At the ML model of the study of a defect (r2SCAN, against HSE06's band edges) level, B(Si) in Ga2SiS [I-42d] (remark: further charges may be stable) shows a defect formation energy (DFE) with E_F at the center of the band gap, under defect-favoring growth conditions of 0.59 eV.
At the ML-r2SCAN+rVV10 with HSE06 band edges level, F(Te) in InGeTe3 [C2/m] (at the defect's most favorable μ limit) (remark: further charges may be stable) shows a formation energy (E_F = E_g/2) of 0.85 eV.
According to ML-r2SCAN with HSE06 band edges, O(i) in BeSe (beryllium selenide) [F-43m] (at the defect's most favorable μ limit) (remark: further charges may be stable) has a formation energy (E_F = E_g/2) of 3.24 eV.
At the ML-r2SCAN with HSE06 band edges level, Ni(Sn) in thoreaulite (SnTa2O6) (at the defect's most favorable μ limit) (remark: further charges may be stable) shows a formation energy (E_F = E_g/2) of 1.57 eV.